Ti$_7$Ba$_{14}$K$_3$O$_{29}$(10-1) surface (P2$_1$/m)
functional: ML-r²SCAN
specific surface energy: 0.57 J m⁻²

Sr$_3$Pt$_4$Ca$_2$(041) surface (Cmce)
functional: ML-r²SCAN
specific surface energy: 0.77 J m⁻²

VSc$_2$N$_2$(100) surface (C2/m)
functional: ML-r²SCAN
specific surface energy: 1.67 J m⁻²

Te3As2S8 (R-3c), (01-15) surface
functional: ML-r²SCAN
specific surface energy: 0.10 J m⁻²

LuInN$_2$(110) surface (Pmc2$_1$)
functional: ML-r²SCAN
specific surface energy: 1.46 J m⁻²

CuNi$_2$Sr$_2$(0001) surface (R-3m)
functional: ML-r²SCAN
specific surface energy: 0.35 J m⁻²

KMgPO$_4$·H$_2$O(210) surface (Pmn2$_1$)
functional: ML-r²SCAN+rVV10
specific surface energy: 0.68 J m⁻²

Sr$_2$CaSi$_3$Sn$_2$Ge$_4$(011) surface (P-1)
functional: ML-r²SCAN+rVV10
specific surface energy: 0.77 J m⁻²